compound	method	remark	VBM of the first layer relative to the second layer [eV]
β-Al0.25In0.5Ga1.25O3/β-AlxIn1−xGaO3 (x = 0.75) (substrate: β-Ga2O3(001))	an ML model of a dielectric-dependent hybrid with spin–orbit coupling	this method failed a lab check	0.22
BiScO3/SrSnxTi1−xO3 (x = 0.5) (substrate: BiAl0.5Lu0.5O3(001))	an ML model of a dielectric-dependent hybrid with spin–orbit coupling	this method failed a lab check	1.32
AgNbO3/K0.5Na0.5Ta0.25Nb0.75O3 (substrate: KTaO3(001))	an ML model of a dielectric-dependent hybrid with spin–orbit coupling	this method failed a lab check	0.68
BaZr0.5Ti0.5O3/SrGeO3 on PbTiO3(001)	an ML model of a dielectric-dependent hybrid with spin–orbit coupling	this method failed a lab check	-0.20
KTaxNb1−xO3 (x = 0.5)/KTaxNb1−xO3 (x = 0.25) (substrate: KTaO3(001))	an ML model of a dielectric-dependent hybrid with spin–orbit coupling	this method failed a lab check	-0.05
β-AlxIn1−xGaO3 (x = 0.5)/β-Al2O3 (substrate: β-Al0.5Ga1.5O3(−201))	an ML model of a dielectric-dependent hybrid with spin–orbit coupling	this method failed a lab check	0.91
LaGaxIn1−xO3 (x = 0.25)/LaScO3 (substrate: Ba0.5Pb0.5SnO3(001))	an ML model of a dielectric-dependent hybrid with spin–orbit coupling	this method failed a lab check	0.13
NaNbxSb1−xO3 (x = 0.75)/BaTiO3 (substrate: KTa0.75Nb0.25O3(001))	an ML model of a dielectric-dependent hybrid with spin–orbit coupling	this method failed a lab check	-0.39
LaScO3/NaSbO3 (substrate: PrScO3(001))	an ML model of a dielectric-dependent hybrid with spin–orbit coupling	this method failed a lab check	0.45
PbTiO3/BaSnxTi1−xO3 (x = 0.25) (substrate: GdScO3(001))	an ML model of a dielectric-dependent hybrid with spin–orbit coupling	this method failed a lab check	1.19
β-Al0.75In0.5Ga0.75O3/β-(AlxGa1−x)2O3 (x = 0.25) (substrate: β-In0.25Ga1.75O3(010))	an ML model of a dielectric-dependent hybrid with spin–orbit coupling	this method failed a lab check	-0.07
β-Al0.75In1.25O3/β-In0.25Ga1.75O3 on β-Ga2O3(010)	an ML model of a dielectric-dependent hybrid with spin–orbit coupling	this method failed a lab check	0.22
β-AlIn0.5Ga0.5O3/β-Al0.5In0.5GaO3 on β-AlGaO3(001)	an ML model of a dielectric-dependent hybrid with spin–orbit coupling	this method failed a lab check	-0.21
β-(AlxGa1−x)2O3 (x = 0.75)/β-Al1.25In0.25Ga0.5O3 (substrate: β-AlIn0.5Ga0.5O3(010))	an ML model of a dielectric-dependent hybrid with spin–orbit coupling	this method failed a lab check	0.02
β-Ga2O3/β-Al1.25Ga0.75O3 on β-Al1.5Ga0.5O3(−201)	an ML model of a dielectric-dependent hybrid with spin–orbit coupling	this method failed a lab check	0.32
BaTiO3/CaSnxTi1−xO3 (x = 0.25) (substrate: SrTiO3(001))	an ML model of a dielectric-dependent hybrid with spin–orbit coupling	this method failed a lab check	0.60
β-AlxIn1−xGaO3 (x = 0.75)/β-Al1.5In0.25Ga0.25O3 (substrate: β-Al0.75Ga1.25O3(010))	an ML model of a dielectric-dependent hybrid with spin–orbit coupling	this method failed a lab check	0.24
PbZrxTi1−xO3 (x = 0.75)/Ba0.5Sr0.5Sn0.25Ti0.75O3 (substrate: Ba0.5Sr0.5TiO3(001))	an ML model of a dielectric-dependent hybrid with spin–orbit coupling	this method failed a lab check	0.95
NaTaxSb1−xO3 (x = 0.75)/SrSnO3 (substrate: SrGeO3(001))	an ML model of a dielectric-dependent hybrid with spin–orbit coupling	this method failed a lab check	0.09
KTaxNb1−xO3 (x = 0.75)/KTaxNb1−xO3 (x = 0.5) (substrate: Y0.5Bi0.5ScO3(001))	an ML model of a dielectric-dependent hybrid with spin–orbit coupling	this method failed a lab check	-0.05
NaTaxNb1−xO3 (x = 0.75)/SrHfxSn1−xO3 (x = 0.25) (substrate: SrTiO3(001))	an ML model of a dielectric-dependent hybrid with spin–orbit coupling	this method failed a lab check	0.40
Ba0.5Ca0.5Hf0.25Sn0.75O3/YAlxSc1−xO3 (x = 0.5) (substrate: BiScO3(001))	an ML model of a dielectric-dependent hybrid with spin–orbit coupling	this method failed a lab check	-0.75
SrZrxSn1−xO3 (x = 0.5)/LaAlxY1−xO3 (x = 0.25) (substrate: PbTiO3(001))	an ML model of a dielectric-dependent hybrid with spin–orbit coupling	this method failed a lab check	-0.74
CaZrO3/AgTaO3 (substrate: GdScO3(001))	an ML model of a dielectric-dependent hybrid with spin–orbit coupling	this method failed a lab check	-1.01
Y0.5Bi0.5ScO3/Ba0.5Pb0.5Zr0.5Sn0.5O3 on BaZrO3(001)	an ML model of a dielectric-dependent hybrid with spin–orbit coupling	this method failed a lab check	0.49
BaSnxTi1−xO3 (x = 0.5)/LaScO3 (substrate: NaSbO3(001))	an ML model of a dielectric-dependent hybrid with spin–orbit coupling	this method failed a lab check	-0.41
KTaO3/YGaO3 (substrate: SrSnO3(001))	an ML model of a dielectric-dependent hybrid with spin–orbit coupling	this method failed a lab check	0.06
La0.5Y0.5Sc0.75Lu0.25O3/KNbO3 (substrate: YScO3(001))	an ML model of a dielectric-dependent hybrid with spin–orbit coupling	this method failed a lab check	0.19
β-Al0.25Ga1.75O3/β-Ga2O3 on β-Al0.25In0.25Ga1.5O3(−201)	an ML model of a dielectric-dependent hybrid with spin–orbit coupling	this method failed a lab check	-0.01
BiAl0.25Sc0.75O3/SrZrO3 on SrTiO3(001)	an ML model of a dielectric-dependent hybrid with spin–orbit coupling	this method failed a lab check	1.37
BiLuO3/PbZrO3 (substrate: La0.5Bi0.5In0.5Y0.5O3(001))	an ML model of a dielectric-dependent hybrid with spin–orbit coupling	this method failed a lab check	0.10
PbZrxGe1−xO3 (x = 0.25)/Ca0.5Pb0.5Sn0.5Ti0.5O3 (substrate: LSAT(001))	an ML model of a dielectric-dependent hybrid with spin–orbit coupling	this method failed a lab check	-0.38